Approximate values: calculated results with some random noise added.

Our approximate r2SCAN with HSE06 band edges estimate of the n-type SBH for Sc3RuC4 deposited on 6H-SiC (0001) (remark: this method failed its lab check) is 1.28 eV.
The entry for TaAl3 deposited on N-terminated diamond (001) (remark: this method failed its lab check) records the approximate r2SCAN with HSE06 band edges n-type SBH as about 3.18 eV.
[approximate r2SCAN+rVV10 with HSE06 band edges] The n-type SBH for single-layer MoSSe (S side down)/Zn (10-10) (remark: this method failed a lab check: a barrier's change between two contacts, against spectra) is about 0.9 eV.
We report the approximate r2SCAN with HSE06 band edges n-type SBH for La4Rh3 on SiGe(001) (remark: this method failed its lab check) as 0.2 eV.
